Machine-learning estimates, not calculations

orthorhombic Cu₃Sn(100)/α-Tl(101̄0) interface
functional: ML-estimated r2SCAN+rVV10
W_sep: 1.29 J/m^2

trigonal Ti₃O(0001)/cubic Ca(111) interface
functional: ML-estimated r2SCAN+rVV10
W_sep: 2.19 J/m^2

Ru(0001)/SrSnO₃(001)
functional: ML-estimated r2SCAN+rVV10
remark: this method failed a lab check: a work of adhesion's change between two substrates
W_sep: 2.18 J/m^2

Fm-3m KI(100) on P4/nmm LaCuOS(001)
functional: ML-estimated r2SCAN+rVV10
W_sep: 0.52 J/m^2